Surrogate-model predictions (not first-principles results):

With ML-DFT-r2SCAN, we obtain for MoNi12Pd3 [P4/mmm, no. 123] a P(E_F) of -64 %.